Estimated by a model fitted to DFT

Compound & Symmetry & Case & Theory & Result \\
\hline
diamond cubic silicon & - & gallium at a substitutional site paired with silver at a substitutional site & ML-estimated HSE06 & binding energy of the complex (positive means attraction) for neutral pair from neutral constituents 1.33 eV \\
monoclinic HfO2 & P21/c & vacancy of Hf next to interstitial Mn & ML-predicted HSE06 & binding energy of the complex (positive means attraction) for (V_Hf-Mn_i) (q = -4) formed from V_Hf (q = -4) + Mn_i (q = 0) 1.72 eV \\
theta-alumina & - & carbon interstitial paired with a beryllium atom occupying an aluminum lattice site & ML-estimated HSE06 & binding energy of the complex (positive means attraction) for E_F = E_v + E_g/2 1.38 eV \\
4H-SiC & P63mc & C on Si's site next to Sn on Si's site & ML-estimated HSE06 & binding energy of the complex (positive means attraction) for neutral pair from neutral constituents 0.19 eV \\
α-gallium nitride & - & sulfur atom occupying a nitrogen lattice site paired with a bromine atom occupying a nitrogen lattice site & ML-HSE06 & binding energy of the complex (positive means attraction) for neutral pair from neutral constituents -0.01 eV \\
quartz (silica) & #154 & sodium interstitial paired with a phosphorus atom occupying an oxygen lattice site & surrogate HSE06 & binding energy of the complex (positive means attraction) for n-type limit, E_F = E_c 0.33 eV \\